| compound | functional | remark | work of separation [J m⁻²] |
|---|---|---|---|
| film of K(110) on Pd₂Si(11−21) (Fe2P type) | ML-r²SCAN+rVV10 | this method failed a lab check | 1.28 |